Rough figures, taken from calculations and perturbed at random

formula & symmetry & system & functional & remark & result \\
\hline
alpha-Al2O3 & R-3c & Ge replacing an Al atom next to Hf at an Al site & approximate HSE06 & - & binding energy (Fermi level at mid-gap) -0.1 eV \\
SiC & P63mc & 0 state of Hf on interstitial sites, 4H & approximate HSE06 & The lowest form's or the saddle's largest moves, in the smaller cell and then in HSE06, add up to over 0.8 Å, so HSE06's value is less sure & migration enthalpy (within the (0 0 1) plane) 2.11 eV \\
monoclinic HfO2 & P21/c & complex of a N_O substitution and a Li_i interstitial & approximate HSE06 & - & binding energy for all-neutral constituents 4.27 eV \\
diamond cubic Si & Fd-3m & Bi on Si's site next to interstitial Si & approximate HSE06 & - & binding energy (positive if they attract) (Bi_Si(0) + Si_i(-1) → Bi_Si–Si_i(-1)) 0.72 eV \\